ML estimates for possibly hypothetical materials (not calculations)

Mo4WB4(100) surface (P-4m2, #115) by an ML model of the study of adsorption in HSE06 (starting from r²SCAN's structures) → E_ads(O) from HSE06 -1.44 eV